Neural-network predictions for known or invented materials:

At the ML-r²SCAN level, Ti$_2$VW (#74) shows a spin polarisation at Fermi level of -2 %.